# Surrogate-model predictions

We ran ML-HSE06 on ZnSb4(NH3)6Sn7 in P-1 and found that its predicted band gap is 1.08 eV.
We ran ML-HSE06 on Cd₂HgTe₂Se in R3 and found that its predicted band gap is 0.99 eV.
We ran ML-HSE06 on LiZn₂AlS₄ in Pc and found that its predicted band gap is 4.26 eV.
We ran ML-HSE06 on BaRa₂Tm₄Si₂O₁₃ in I4̄2m (remark: 4f levels left out) and found that its predicted band gap is 5.88 eV.
When perovskite HoCrO₃ is calculated with ML-HSE06 (remark: 4f levels left out), the predicted band gap is 4.47 eV.
We ran ML-HSE06 on Cs₂LiPO₄ in Cmc2₁ and found that its predicted band gap is 6.24 eV.
When LiGa₃S₅ in P2₁/c is calculated with ML-HSE06, the predicted band gap is 3.62 eV.
When AcSBr in R3̄m is calculated with ML-HSE06, the predicted band gap is 4.11 eV.
When Cs₂MnBr₄ in P2₁/m is calculated with ML-HSE06, the predicted band gap is 4.84 eV.
When KNaMgBeCl₆ in P1̄ is calculated with ML-DD-r2SCANH with spin-orbit coupling, the predicted band gap is 9.10 eV.
When ZrOS in P3m1 is calculated with ML-HSE06+D3, the predicted band gap is 2.88 eV.
We ran ML-HSE06 on Ca2Mg3H6I4 in I4/mmm and found that its predicted band gap is 3.82 eV.
When Ta₃Se₂ in Aem2 is calculated with ML-HSE06, the predicted band gap is 0.00 eV.
We ran ML-HSE06 on MnNb₄ZnO₁₂ in P1 and found that its predicted band gap is 3.25 eV.
When Fr₂Cs₂Rb₂Zn₂O₅ in C2/m is calculated with ML-HSE06, the predicted band gap is 2.77 eV.
We ran ML-HSEsol on BaMg₇Ga₁₆Te₁₆Se₁₆ in C2 and found that its predicted band gap is 2.23 eV.
When SrCaY2Ag2Se6 in P-4m2 is calculated with ML-HSE06, the predicted band gap is 1.88 eV.
When LuBiCl6 in Amm2 is calculated with ML-HSE06, the predicted band gap is 4.22 eV.
When ordered BeS₀.₂₅Se₀.₇₅ in I4̄2m is calculated with ML-HSE06, the predicted band gap is 3.59 eV.
We ran ML-HSE06 on Co₅HgGeAtBr₁₃ in P1̄ and found that its predicted band gap is 2.18 eV.
We ran ML-HSE06 on CoMnBr₄ in R3̄m and found that its predicted band gap is 3.44 eV.
We ran ML-HSE06 on Hg(AsF₆)Br in C2 and found that its predicted band gap is 3.01 eV.
We ran ML-HSE06 on PtIn₂Se₅ in I4̄m2 and found that its predicted band gap is 0.96 eV.
When CeInPb in I4/mmm is calculated with ML-HSE06, the predicted band gap is 0.00 eV.
When Ta₄ZnFe₂AgO₁₂ in P4̄m2 is calculated with ML-HSE06, the predicted band gap is 0.84 eV.
When Mn₃BrF₅ in Cmmm is calculated with ML-HSE06, the predicted band gap is 4.32 eV.
We ran ML-HSE06 on CaB₂O₄ in C2/c and found that its predicted band gap is 7.88 eV.
We ran ML-HSE06 on Cu₂AuGaS₄ in I4̄2m and found that its predicted band gap is 0.00 eV.
When Sn(SeO₃)₂ in Pa3̄ is calculated with ML-evGW0, the predicted band gap is 6.16 eV.
We ran ML-HSE06 on Ag₂MgVS₄ in P222₁ and found that its predicted band gap is 1.35 eV.
When Ca2Mg2P3 in C2/m is calculated with ML-HSE06, the predicted band gap is 1.26 eV.
When Li₅Pu₂HgMoO₁₃ in P1̄ is calculated with ML-HSE06, the predicted band gap is 2.49 eV.